Machine-learned estimates follow: all values approximate what the named method would give, and none is a calculation or measurement. Some random noise has been added.

Within ML-DFT-HSE06, the complex binding energy (positive = bound) for neutral defects for the Cl-As pair (Cl_i–As_P) in GaP comes to -0.63 eV.
With exchange and correlation described by ML-DFT-HSE06, the association energy (positive if bound) for neutral defects for a hydrogen interstitial neighboring a platinum interstitial in β-Si3N4 (No. 176) is about 1.96 eV.
Within ML-DFT-HSE06, the binding energy of the complex (neutral defects, isolated defects minus complex) for Ga on Zn's site next to interstitial Au in ZnTe (F-43m) comes to about 0.85 eV.
What does ML-DFT-HSE06 give for the pair binding energy (energy cost of separating the pair) for neutral defects of the (Naᵢ + Pdᵢ) complex in o-HfO₂ (Pca2₁)? about 1.42 eV.
For C on O's site next to interstitial Zn in bixbyite In2O3 (Ia-3), the binding energy (positive if they attract) (between neutral defects) at the ML-DFT-HSE06 level of theory is 2.4 eV.
For tantalum in an interstitial position complexed with copper in an interstitial position (Ta_i–Cu_i) in HfO4Zr (Pc, no. 7, modeled as an ordered alloy), ML-DFT-HSE06 gives the binding energy of the complex (energy released on pairing) for neutral pair from neutral constituents as about 0.3 eV.
The binding energy (> 0 is attractive) for neutral defects obtained with ML-DFT-HSE06 for a P substitutional on Al paired with Hf in an interstitial position in rhombohedral LaAlO3 is 1.88 eV.
For the complex binding energy (neutral pair from neutral constituents, > 0 is attractive) of Br on S's site next to H on S's site in 2H-MoS2 (P63/mmc), ML-DFT-HSE06 yields 1.26 eV.
We report the ML-DFT-HSE06 binding energy (positive if they attract) (between neutral defects) for Pt on Cd's site next to W on Cd's site in zinc-blende CdTe (F-43m) as about 0.8 eV.
Q: What is the ML-DFT-HSE06 binding energy Eb (positive means attraction) for neutral pair from neutral constituents for Sb(Se)–O(i) in 2H-tungsten(IV) selenide? A: about -0.1 eV.
The value we adopt for the ML-DFT-HSE06 pairing energy (energy cost of separating the pair) for neutral pair from neutral constituents of Bi on P's site next to H on P's site in zinc-blende GaP (F-43m) is 0.37 eV.
The complex binding energy for neutral pair from neutral constituents (> 0 is attractive) obtained with ML-DFT-HSE06 for a defect pair of C replacing Zn and O replacing Se in ZnSe is 1.1 eV.
For a hydrogen–bismuth defect pair (H_O–Bi_O) in hexagonal lanthana (P-3m1), ML-DFT-HSE06 gives the binding energy (positive if they attract) (between neutral defects) as 0.54 eV.
For the neutral-state binding energy for F occupying one S site next to the Cu adatom in ML WS2, the ML-DFT-HSE06 value is 0.63 eV.
This section concerns Sn at the Ce position next to Cu in an interstitial position in fluorite CeO2, whose Eb for neutral pair from neutral constituents (isolated defects minus complex) in ML-DFT-HSE06 is about 0.7 eV.
